ML-r²SCAN+rVV10 with HSE06 band edges predicts that the ML PtS2/NbS2 interface (remark: this method failed a lab check) has a φBn of 1.78 eV. ML-r²SCAN gives a-SiO2/(B,V)Ox/a-HfO2 (B:V = 50:50 in the interlayer) (remark: a learned potential made the glass; this method failed a lab check; the HfO2 is largely crystalline) a Vth shift of -0.195 V. ML-HSE06 gives tetragonal F30In2Mo5Tl3Zn5 (P42/mmc, #131) a high-frequency relative permittivity of 2.72. ML-r²SCAN predicts that rhombohedral PS3Sc8Se4 (R-3m, #166) has an intraband plasma frequency of 3.31 eV. ML-r²SCAN+rVV10 gives trigonal Cd9O4Se2Ti11 (P-3m1, #164) a shear modulus μ of 50 GPa. ML-HSE06 + spin-orbit coupling predicts that the InAs/ZnSe0.375Te0.625 heterojunction on GaAs(110) (remark: this method failed a lab check) has a VBO (InAs relative to ZnSe0.375Te0.625) of 0.43 eV. ML-r²SCAN+rVV10 with HSE06 band edges gives the ML GeSe/PdBi2 interface (remark: this method failed a lab check) a φBn of 0.73 eV. ML-r²SCAN+rVV10 with HSE06 band edges predicts that P-4m2 AlGaAs2(100) [zincblende (110)]/Pbca HfO2(001) has a VBO (AlGaAs2 relative to HfO2) of 3.97 eV.